Q: What does ML-r²SCAN give for NdCo3Ga2 (space group Cmmm)?
A: The compression modulus is 113 GPa.

Task: estimate the ML-r2SCAN+rVV10 result for SrBi2S4 (space group P2_1/c, No. 14) (temperature: 300).
Answer: average lattice thermal conductivity κL at 300 K without isotope scattering (Boltzmann transport equation, r2SCAN) 1.0 W/m-K

Q: What does ML-r²SCAN give for Er6Mn2Sb2As (space group P-62m) (remark: 4f levels left out)?
A: The predicted Eg is 0.0 eV.

Task: estimate the ML-r2SCAN+U result for PbNiCo3O8 (space group C2, No. 5).
Answer: elastic shear modulus 63 GPa

Q: What does ML-r²SCAN give for RbH2Br3O9 (space group P1, No. 1)?
A: The ΔHf is -0.4 eV atom⁻¹.

Q: What does ML-r2SCAN+rVV10 give for CuMg2AlSe4 (space group I-4)?
A: The ΔHf is -1.1 eV atom⁻¹.

Task: estimate the ML-HSE result for MnGaF7 (space group P2_1, No. 4).
Answer: predicted Eg 3.9 eV

Q: What does ML-r²SCAN give for La2Cu2In (space group P4/mbm, No. 127)?
A: The electrical resistivity at 300 K is 77 μΩ cm.